A fitted model's guesses (not calculations):

crystal, symmetry, case, theory, remark, result
Ba11CdMg4O16(001) surface, I4/mmm, -, ML-DFT-r2SCAN, -, surface energy per unit area 0.44 J/m²
melt-quenched amorphous (ZrO2)0.456(Y2O3)0.17(HfO2)0.281(TiO2)0.094, -, -, ML-r2SCAN+rVV10, a learned potential made the glass, dens. 6.29 g/cm^3
amorphous In56Ti22Si16Mg6 oxide, -, -, ML-r2SCAN with HSE06's shift, a learned potential made the glass; this method failed a lab check, predicted Tauc optical gap 3.62 eV
AlNa10O8Y, P21/m, temperature: 300, ML-DFT-r2SCAN, -, "κL (avg., isotopically pure, 300 K, r2SCAN-BTE) 2.35 W/mK"
Ca3Nb3O11Ta3, P-62m, -, ML-DD-RSH-CAM with spin-orbit coupling, -, predicted bandgap 1.77 eV
melt-quenched amorphous (ZrO2)0.71(K2O)0.226(P2O5)0.065, -, -, ML-DFT-r2SCAN, a learned potential made the glass, εs 13.8
PdSiZr(001) surface, I4/mmm, -, ML-DFT-PBEsol, -, electron work function 3.98 eV
LiMgAlP2, I-4, -, ML-r2SCAN and r2SCAN+rVV10, -, ε∞ 6.78